Surrogate-model predictions

Q: What does ML-estimated r2SCAN+rVV10 give for Ni2In3 (01-11)/hexagonal CdS (11-20) (remark: this method failed a lab check: work of separation)?
A: The work of separation is 0.9 J/m².

Q: What does ML-estimated r2SCAN+rVV10 give for Pt (111) in contact with delafossite-structured PtCoO2 (11−20) (remark: this method has passed no lab check, and failed one on pairs that react)?
A: The work of separation is 2.46 J/m².

Task: estimate the ML-estimated r2SCAN+rVV10 result for NbP (103)/AgScSe2 (10-10) (remark: this method failed a lab check: work of separation).
Answer: work of separation 0.94 J/m²

Q: What does ML-estimated r2SCAN+rVV10 give for TiC (100)/CaCl2 (110) (remark: this method failed a lab check: work of separation)?
A: The work of separation is 0.31 J/m².

Task: estimate the ML-estimated r2SCAN+rVV10 result for RuO2 (100)/BeSe (110) (remark: this method failed a lab check: work of separation).
Answer: work of separation 1.24 J/m²

Task: estimate the ML-estimated r2SCAN+rVV10 result for Ag (100)/RbSmS2 (10-14) (remark: this method failed a lab check: work of separation).
Answer: work of separation 0.84 J/m²

Task: estimate the ML-estimated r2SCAN+rVV10 result for R-3m PtCoO2(0001) on P63/mmc Re(0001).
Answer: work of separation 7.3 J/m²

Task: estimate the ML-estimated r2SCAN+rVV10 result for Nb21S8 (110)/RbHoSe2 (10-14) (remark: this method failed a lab check: work of separation).
Answer: work of separation 1.41 J/m²

Q: What does ML-estimated r2SCAN+rVV10 give for Pt (110)/SrWO4 (001) (remark: this method failed a lab check: work of separation)?
A: The work of separation is 0.98 J/m².

Task: estimate the ML-estimated r2SCAN+rVV10 result for Fe (110) in contact with Ti-terminated 211 MAX-structured Ti2GaC (0001) (remark: this method has passed no lab check, and failed one on pairs that react).
Answer: work of separation 4.83 J/m²

Q: What does ML-estimated r2SCAN+rVV10 give for Pm-3m TmIn3(110) on Fd-3m TiW(110) [bcc (110)]?
A: The work of separation is 2.96 J/m².

Q: What does ML-estimated r2SCAN+rVV10 give for Pbcn W2C(010) on R-3c RhF3(01-12) (remark: this method failed a lab check: work of separation)?
A: The work of separation is 3.25 J/m².